Estimates, from a fitted model

# ML-estimated index n; ML-estimated thermal conductivity [W/(m K)]; ML-estimated Young's modulus [GPa]; ML-estimated static permittivity; ML-estimated bulk modulus [gigapascals]
Ge3 O12 Ta4: 2.4 2.23 160 47.6 118
Ho6Al2Cu3Si6O27: 1.8 3.15 170 9.5 134
P1 Zn1: 3.6 3.11 120 18.0 80
Mg2 Sn1 Te4 (Pnma, #62): 2.9 1.00 39 13.4 29.8
Co2O3 (cobalt(III) oxide): 2.9 17.2 290 12.6 236
Ba6 Cl1 In4 Na1 O15: 1.9 1.36 100 18.3 88
Ge1 H2 O4 Sr1 (Fdd2, #43): 1.7 2.28 80 8.4 66
Li2 Mg1 O4 Ru1: 2.5 5.01 170 15.3 110
Al3 F14 Li5: 1.4 5.1 90 6.1 59
B4 Li2 O11 Se1 Tl2: 1.8 1.37 52 9.4 44.4
S2 Tl1 Y1: 2.7 1.46 68 22.7 48.5
Cd1 Cr1 I8 Tl3: 2.5 0.292 21 13.2 17.3
NaReH3C2N3O4: 1.7 1.83 34 5.4 22.8
Ag3NbS4: 2.3 1.10 31 5.5 25.6
Ca1 O4 Rb2 Si1: 1.6 1.42 67 8.8 58
SrHfSn3S9: 2.6 0.75 53 17.0 38.6